Estimates for ideal, clean interfaces

We ran ML-estimated r2SCAN+rVV10 on Ti2AlC(0001) [P6_3/mmc] deposited on LaYO3(110) [Pnma] (remark: this method failed a lab check: work of separation) and found that its ideal work of separation (W_sep) is 2.41 J m⁻².

We ran ML-estimated r2SCAN+rVV10 on P2/c GdTaO4(001) on Fd-3m Ge(110) and found that its ideal work of separation (W_sep) is 0.88 J m⁻².

We ran ML-estimated r2SCAN+rVV10 on TbHg(110) [Pm-3m] deposited on MoC(11-20) [P-6m2] and found that its ideal work of separation (W_sep) is 3.19 J m⁻².

We ran ML-estimated r2SCAN+rVV10 on Fm-3m Ag(111) on Cmc21 Cs2S3(010) (remark: this method failed a lab check: work of separation) and found that its ideal work of separation (W_sep) is 0.38 J m⁻².

When ErMg(100) [Pm-3m] deposited on Si3Ge(110) [P-4m2] [diamond structure (100)] is calculated with ML-estimated r2SCAN+rVV10 (remark: this method failed a lab check: work of separation), the ideal work of separation (W_sep) is 3.46 J m⁻².

We ran ML-estimated r2SCAN+rVV10 on ScAl3(110) [Pm-3m] deposited on BiInO3(100) [Pna2_1] (remark: this method failed a lab check: work of separation) and found that its ideal work of separation (W_sep) is 2.51 J m⁻².

We ran ML-estimated r2SCAN+rVV10 on NbAu2(11-20) [P6/mmm] deposited on LiH(100) [Fm-3m] (remark: this method failed a lab check: work of separation) and found that its ideal work of separation (W_sep) is 1.15 J m⁻².

We ran ML-estimated r2SCAN+rVV10 on Ba2TiSi2O8(100) [P4bm] deposited on GaSe(0001) [P-6m2] and found that its ideal work of separation (W_sep) is 0.26 J m⁻².

When Cu(111) [Fm-3m] deposited on ZrMo2O8(20-1) [C2/c] is calculated with ML-estimated r2SCAN+rVV10 (remark: this method failed a lab check: work of separation), the ideal work of separation (W_sep) is 1 J m⁻².

When BiOBr(001) [P4/nmm] deposited on Cu2ZnSnS4(001) [I-4] is calculated with ML-estimated r2SCAN+rVV10, the ideal work of separation (W_sep) is 0.43 J m⁻².

We ran ML-estimated r2SCAN+rVV10 on TmMg(100) [Pm-3m] deposited on FeP2(010) [Pnnm] (remark: this method failed a lab check: work of separation) and found that its ideal work of separation (W_sep) is 3.3 J m⁻².

We ran ML-estimated r2SCAN+rVV10 on Rh(110) [Fm-3m] deposited on NbTe4(110) [P4/mcc] and found that its ideal work of separation (W_sep) is 2.64 J m⁻².